Surrogate-model predictions

Within ML-predicted HSE06, substitutional scandium on the silicon sublattice beside gold at a silicon site in 4H-SiC is found to have a binding energy for Au_Si(0) + Sc_Si(0) → Au_Si–Sc_Si(0) of 0.5 eV. A single O vacancy and one Li atom in place of a host In atom on neighbouring sites in bixbyite In2O3 was studied in ML-estimated HSE06, where its binding energy (positive if they attract) (between neutral defects) equals 5.15 eV.